Machine-learning estimates, not calculations

P21212 Pd7Se4(010) on I4/mmm NbGa3(001) was studied in ML-predicted r²SCAN+rVV10, where its work of separation equals 2.5 J/m². Within ML-predicted r²SCAN+rVV10, MgO(100) deposited on PtP2(100) is found to have a work of separation of 0.6 J/m². CoAl(110) on NbSi2(11−21) (C40 structure) was studied in ML-predicted r²SCAN+rVV10 (remark: this method has passed no lab check, and failed one on pairs that react), where its work of separation equals 3.6 J/m². NdB6(111) deposited on Sn(101) was studied in ML-predicted r²SCAN+rVV10, where its work of separation equals 1 J/m².